# Machine-learning estimates

| compound | symmetry | functional | shear modulus G [GPa] |
|---|---|---|---|
| V5W5Mo2 | C2/m | ML-r2SCAN | 91 |
| LiPdRhO4 | Imma | ML-r2SCAN | 50 |
| rhombohedral ordered Cs$_{0.5}$K$_{0.5}$ClO$_4$ | R$\bar{3}$m | ML-r2SCAN | 8 |
| rhombohedral NiSc$_3$O$_6$ | R3 | ML-r2SCAN+U | 79 |